Rough figures, taken from calculations and perturbed at random

1. β-Ga2O3, Zn_Ga-V_O pair: approximate HSE06 energy lowering upon pairing, Zn_Ga(-1) + v_O(0) → Zn_Ga–v_O(-1) 0.4 eV
2. monoclinic HfO2, single W atom replacing Hf and a vacancy left by a missing O atom on neighbouring sites: approximate HSE06 (+4/+3) level measured from the valence band maximum 2.26 eV
3. Si-I, substitutional Sn on the Si site immediately neighbouring In at a site normally held by Si: approximate HSE06 (remark: at or just beyond a band edge in HSE06) +1/0 charge-state transition energy above the VBM -0.1 eV
4. HfZrO4 in Pc, W at a site normally held by Hf with the N_O substitutional defect as its nearest neighbour, an ordered alloy: approximate HSE06 (remark: a level of N_O–W_Hf may be missing) reaction energy gain for N_O(-1) + W_Hf(0) → N_O–W_Hf(-1) 0.42 eV
5. monoclinic ZrO2, nearest-neighbour configuration of C substituting for O and the Cl_O substitutional defect: approximate HSE06 (remark: a level of C_O–Cl_O may be missing) energy gain upon C_O(+2) + Cl_O(+1) → C_O–Cl_O(+3) 0.63 eV
6. α-quartz SiO2, B substituting for Si paired with a single N atom replacing O at nearest-neighbour distance: approximate HSE06 (remark: B_Si–N_O(+2) has rearranged away from the named sites; the host may rearrange around B_Si–N_O(+2)) transition level for +2/+1 relative to the VBM -0.17 eV
7. wurtzite GaN, O in place of one N atom next to Zn in place of one Ga atom: approximate HSE06 defect-pair binding energy for O_N(+1) + Zn_Ga(-1) → O_N–Zn_Ga(0) 0.82 eV
8. germanium, nearest-neighbour configuration of Al occupying one Ge site and Sn substituting for Ge: approximate HSE06 complex binding energy, Al_Ge(-1) + Sn_Ge(0) → Al_Ge–Sn_Ge(-1) 0.08 eV
9. InGaZnO4, interstitial Be atoms in charge state +2, ordered crystalline: approximate r2SCAN hopping barrier for long-range diffusion (along [0 1 0]) 1.27 eV
10. 3C-SiC, He in interstitial configuration in charge state 0: approximate r2SCAN long-range migration barrier (in all three dimensions) 1.76 eV
11. zinc-blende GaSb, interstitial H atoms with charge +1: approximate r2SCAN diffusion barrier (in all three dimensions) 0.55 eV
12. alpha-Al2O3 in R-3c, nearest-neighbour configuration of Hf on the Al sublattice and a vacancy on the Al sublattice: approximate HSE06 thermodynamic charge transition level (+1/0) from the valence band 0.96 eV